Estimates, from a fitted model

Columns: ML-estimated static dielectric constant; ML-estimated volume per atom [Å³/atom]; ML-estimated bandgap [eV]
GaO₂: 10.4 10.3 4.3
Ag₁₂B₂CaO₁₀ (space group P2/c): 12.0 14.5 1.9
Ba2TbNbCe0.0169As0.0011O6.04: 40.7 15.2 3.7
Ba₂O₁₂S₂TeZn: 9.1 13.9 4.4
BiI₄LiO₁₂: 16.6 15.0 3.6
EuH2Br2O7: 7.4 13.4 3.1
AlBaLiO₃: 12.5 13.5 6.3
GaHoO₃: 14.1 11.6 5.1
H0.414Na0.046VO2: 16.5 9.7 0.68
Sm2Si3S3N4: 12.9 16.4 3.4
ErFeO₄Zn: 15.8 11.9 2.2
Al₂Ge₂O₈Sr (space group C2/c): 7.3 14.4 5.6
Rh₂S₆Te: 16.2 18.3 1.2
Nd₂O₁₄STe₄: 15.0 15.0 4.1
Ca2CBr2O3: 7.8 19.2 5.7
Cd₄I₆O₁₃Te₆: 12.5 21 3.2
BeO₇Pb₂Ti₂: 89 12.8 3.4
Ba₁.₄Sr₀.₆InNbMo₀.₀₂O₆.₀₆: 31.3 14.0 3.5
CaO₈SnV₂: 10.4 13.5 2.8
Cl₃In (space group Pnma): 6.8 26 5.1
Ca₂LaPS₆: 13.0 23 3.0
BrCLiO: 4.88 18.5 4.2
Cr₂MnNiO₆: 14.4 9.7 1.4
NaPS₄Zn: 8.1 23 3.4